formula, symmetry, theory, direct absorption onset at α = 10 μm⁻¹ [eV]
Sc4Ge3PtAu4Se12, "P2_1/m, #11", ML-r2SCAN+rVV10 shifted to the HSE06 gap, 1.84
Zr6Se2SI4O7, "Pna2_1, #33", ML-r2SCAN shifted to the HSE06 gap with spin–orbit coupling, 3.07